Machine-learning estimates for real and hypothetical materials

Calculations on triclinic MoIn2CsF8 (P-1, triclinic) with ML-r2SCAN+U yield an estimated band gap of 2.40 eV.
With ML-r2SCAN+rVV10, we obtain for the neutral sulfur vacancy (V_S) in monoclinic Rb2AsS3 (C2/m, monoclinic) (at the S-rich extreme) an energy of formation of 0.74 eV.
Calculations on glassy lanthanum titanium tantalum oxide (Ti/(La+Ti+Ta) = 0.25, Ta/(La+Ti+Ta) = 0.22) with ML-r2SCAN+rVV10 (remark: a learned potential made the glass) yield an elastic modulus of 90 GPa.
With ML-r2SCAN+rVV10 with HSE06 band edges, we obtain for a LiF(100)/Ca3SnO(100) junction a VBO (film − the substrate) of -7.25 eV.
Calculations on monoclinic Ti2NiO5 (C2/c, monoclinic) with ML-r2SCAN, with HSE06's ε∞ yield a total (electronic + ionic) dielectric constant of 28.7.
With ML-r2SCAN+rVV10, we obtain for orthorhombic Al2MgSiAs4 (Pmc2_1, orthorhombic) a heat of formation of -0.49 eV/atom.
Calculations on amorphous Ge50Sb19Se27Te4 with ML-r2SCAN+rVV10 (remark: a learned potential made the glass) yield a density of 5.25 g cm⁻³.
With ML-r2SCAN+rVV10 with HSE06 band edges, we obtain for V3B4(112)/tetragonal GeO2(110) (remark: this method failed a lab check) a Schottky barrier height for electrons of 0.44 eV.
With ML-DFT (r2SCAN), we obtain for Zn3Cu deposited on amorphous HfO2 (remark: a learned potential made the glass; this method failed a lab check) a metal gate effective work function of 3.85 eV.
Calculations on triclinic GeH2TeO6 (P1, triclinic) with ML-hybrid DFT (HSE06) yield an ε_∞ of 3.18.
Calculations on the NiAl(110)/SnO2-terminated cubic perovskite-type BaSnO3(001) interface with ML-r2SCAN+rVV10 (remark: this method failed a lab check) yield a work of separation W_sep of 1.95 J/m².
Calculations on a single antimony impurity atom in gold with ML-DFT (r2SCAN) yield an enthalpy of solution from the pure element of 0.60 eV.
Calculations on an amorphous SiO2/HfO2 stack with an oxide layer whose cations are 75% thulium and 25% gadolinium with ML-DFT (r2SCAN) (remark: a learned potential made the glass; this method failed a lab check; the HfO2 is largely crystalline) yield a V_th shift of -0.299 V.
With ML-r2SCAN+rVV10, we obtain for the (103) surface plane of tetragonal CO4SeF2 (P-42_1m, tetragonal) a surface energy γ of 0.14 J/m².
With ML-r2SCAN+rVV10, we obtain for a neutral Te vacancy in Ag2InYTe4 (I-4) (Te-rich) an energy of formation of 2.26 eV.
Calculations on monoclinic ReAg3Cs2O6 (C2/m, monoclinic) with ML-hybrid DFT (HSE06) yield a total (electronic + ionic) dielectric constant of 11.6.
With an ML model of a dielectric-dependent hybrid with spin–orbit coupling, we obtain for the interface of La0.5Y0.5LuO3 with SrSnO3 grown on SrGeO3(001) (remark: this method failed a lab check) a VBO (first layer − the second layer) of 1.45 eV.
With ML-r2SCAN+rVV10, we obtain for glassy aluminum zirconium lanthanum hafnium oxide (Zr/(Al+Zr+La+Hf) = 0.25, La/(Al+Zr+La+Hf) = 0.2, Hf/(Al+Zr+La+Hf) = 0.16) (remark: a learned potential made the glass) a ΔE_f of -3.55 eV/atom.
With ML-DFT (r2SCAN), we obtain for orthorhombic Zn3InAu2 (Ibam, orthorhombic) an estimated band gap of 0.00 eV.
With ML-DFT (r2SCAN), we obtain for tetragonal ThY4N5 (I4/mmm, tetragonal) a bulk modulus of 172 GPa.
Calculations on a tetragonal YSi2(001)/Ca4P2O(101) junction, fit 2 with ML-r2SCAN+rVV10 (remark: this method failed a lab check) yield a work of separation W_sep of 1.21 J/m².
With ML-DFT (r2SCAN), we obtain for the (331) surface plane of cubic Nb8Si4Te9O3 (F-43m, cubic) an E_vac − E_VBM of 4.80 eV.
Calculations on orthorhombic AuAl3Sc4 (Pmm2, orthorhombic) with ML-DFT (r2SCAN) yield a free-carrier plasma frequency of 3.20 eV.
With ML-HSE06 with spin–orbit coupling, we obtain for the interface of Al0.125Ga0.875As0.5625Sb0.4375 with InAlP (75% In) grown on Al0.3125Ga0.6875Sb(001) (remark: this method failed a lab check) a VBO (first layer − the second layer) of 0.66 eV.
With ML-DFT (r2SCAN), we obtain for the neutral platinum vacancy (V_Pt) in tetragonal Pt8Ag12Hf4Y3 (P4/mmm, tetragonal) (at the Pt-rich extreme) an energy of formation of 2.05 eV.
With ML-DFT (r2SCAN), we obtain for glassy silicon scandium oxide (Si0.88Sc0.12O1.94) (remark: a learned potential made the glass) a formation energy E_f of -2.99 eV/atom.
With ML-DFT (r2SCAN), we obtain for orthorhombic USiNb2O10 (Fddd, orthorhombic) (remark: without LO-TO splitting) a maximum zone-center phonon frequency (no LO-TO splitting) of 1069 cm-1.
Calculations on glassy Te-P (24 at.% P, balance Te) with ML-r2SCAN+rVV10 (remark: a learned potential made the glass) yield an elastic modulus of 19.9 GPa.
With ML-r2SCAN+rVV10, we obtain for orthorhombic Sr4AsPO8F2 (Ima2, orthorhombic) an estimated band gap of 4.98 eV.
Calculations on orthorhombic RhNiHf (Amm2, orthorhombic) with ML-DFT (r2SCAN) yield a free-carrier plasma frequency of 3.34 eV.
With ML-DFT (r2SCAN), we obtain for trigonal Al2ZnRh3 (P-3m1, trigonal) a G of 115 GPa.
Calculations on cubic PtSnCoMgRb (F-43m, cubic) with ML-DFT (r2SCAN) yield a G of 22.4 GPa.